Task: estimate the ML-r²SCAN result for ordered Cs1.5Rb0.5UCu3S5 (space group No. 164).
Answer: plasma energy 0.80 eV